Surrogate-model predictions

MgO (Fm-3m), nearest-neighbor pair of a Be atom at an interstitial site and substitutional N on the O sublattice by estimated HSE06 → energy gain upon N_O(0) + Be_i(+2) → N_O–Be_i(+2) 0.41 eV
monoclinic ZrO2 (P21/c), W substituting for Zr next to Zn replacing a Zr atom by ML-predicted HSE06 → binding energy (positive if they attract) (Fermi level at the conduction band's bottom) -0.18 eV
m-HfO2, complex of a vacancy on the O sublattice and substitutional Se on the O site at nearest-neighbour separation by ML-estimated HSE06 → binding energy evaluated at the conduction band's bottom 0.92 eV
ZB GaAs, Ti-on-Ga substitution adjacent to Zn at a site normally held by Ga by ML-predicted HSE06 → charge-conserving binding energy for Ti_Ga(0) + Zn_Ga(-1) → Ti_Ga–Zn_Ga(-1) 0.04 eV
alpha-quartz SiO2 (P3221), complex of As in place of one O atom and S on the O site by ML-predicted HSE06 → energy released by the reaction As_O(+2) + S_O(+1) → As_O–S_O(+3) 1.11 eV
zinc-blende InP, complex of substitutional Fe on the In sublattice and Re at an In site by ML-HSE06 → E_B (neutral) 0.71 eV
zinc-blende GaP (F-43m), 1NN complex of a vacancy left by a missing P atom with a single Nb atom replacing Ga by ML-estimated HSE06 → binding energy (positive if they attract) (between neutral defects) 1.55 eV
bulk hexagonal BN, B_N substitution paired with an extra, interstitial Co atom by ML-predicted HSE06 → binding energy in the neutral charge state 4.28 eV
α-Al2O3, Be occupying one Al site immediately neighbouring the Li_Al substitutional defect by ML-HSE06 → binding energy (positive if they attract) (Be_Al(+1) + Li_Al(0) → Be_Al–Li_Al(+1)) 0.98 eV
hexagonal GaN, missing N atom beside the N vacancy by ML-estimated HSE06 → reaction energy gain for v_N(+1) + v_N(+1) → v_N–v_N(+2) -0.23 eV
zircon, ZrSiO4, Sb_Zr-N_i complex by ML-HSE06 → binding energy (positive if they attract) (Sb_Zr(+1) + N_i(+1) → Sb_Zr–N_i(+2)) -0.22 eV
diamond, S on C's site next to interstitial O by ML-estimated HSE06 → binding energy of the complex formed via S_C(+2) + O_i(0) → S_C–O_i(+2) 0.27 eV
zincite (ZnO), substitutional Cl on the O sublattice next to a Zn interstitial by ML-HSE06 → binding energy (positive if they attract) (Cl_O(+1) + Zn_i(+2) + 2 e⁻ → Cl_O–Zn_i(+1)) -0.62 eV
β-Ga2O3, Na on Ga's site next to interstitial Li by ML-predicted HSE06 → binding energy evaluated at mid-gap 1.28 eV
wurtzite aluminum nitride (No. 186), complex of S at the N position and the vanadium interstitial by ML-HSE06 → binding energy Eb (S_N× + vanadiumᵢ′ -> (S_N–vanadiumᵢ)′, positive = bound) 0.88 eV
zinc-blende ZnS, V_S defect and Be substituting for Zn on neighbouring sites by ML-HSE06 → binding energy (positive if they attract) (Be_Zn(0) + v_S(+2) → Be_Zn–v_S(+2)) 0.39 eV
orthorhombic Si2N2O, first-neighbour pair formed by an interstitial H atom and the Nb-on-Si substitution by ML-predicted HSE06 → stabilization energy of the pair in Nb_Si(-1) + H_i(-1) → Nb_Si–H_i(-2) -0.14 eV
bixbyite In2O3, Ca substituting for In paired with a Ni atom at an interstitial site by surrogate HSE06 → binding energy (positive if they attract) (between neutral defects) 2.61 eV
In0.5Ga0.5As, with In and Ga in alternate (001) planes (the real alloy is mostly random), Al on In's site next to a vacancy of Ga by ML-estimated HSE06 → binding energy of the complex formed via Al_In(0) + v_Ga(-2) → Al_In–v_Ga(-2) 0.06 eV